Estimates, from a fitted model

# ML-estimated electron effective mass [m_e]; ML-estimated bulk modulus [GPa]; ML-estimated band gap [eV]
YbGaBa2O5: 15.8, 105, 3.76
Al2Cu0.85Ga0.15Cl8: 12.6, 11.1, 3.50
In4SnSe7: 0.224, 29.3, 1.76
I5Se2: 0.75, 8.9, 1.48
La0.01In0.99Te: 0.257, 30.2, 0.40
Sr6RhI9O3: 3.65, 25.4, 2.00
InAlZn3O6: 0.289, 164, 3.39
Cu0.98Y0.02SnO3: 2.47, 157, 2.50